A fitted model's guesses for known or invented materials

According to ML-r2SCAN meta-GGA, Re in W at 650 K has a free energy of segregation to grain boundaries of -0.6 eV.
At the ML-r2SCAN meta-GGA level, RhTe2 on Si(001) shows an interface energy of 0.5 J/m².
At the ML-r2SCAN meta-GGA level, a dilute solid solution of strontium in beta-tungsten shows a heat of solution from its element of 6.5 eV.
At the ML-r2SCAN meta-GGA level, a (211)-oriented TaNb2Sb surface in P42/mmc shows a surface energy of 2.1 J/m2.
At the ML-HSE06 hybrid DFT level, a (100)-oriented dicalcium silicate surface in P-1 (from the bulk band edges) shows an ionization energy of 6.3 eV.
At the ML-r2SCAN meta-GGA level, P in Ir at 550 K shows a free energy of segregation to grain boundaries of -1.8 eV.
According to ML-r2SCAN meta-GGA, a dilute solid solution of rhodium in body-centered cubic niobium has a heat of solution from its element of -1.4 eV.
At the ML-r2SCAN meta-GGA level, Ba4Nb2O9 in P-3c1 shows a static permittivity of 21.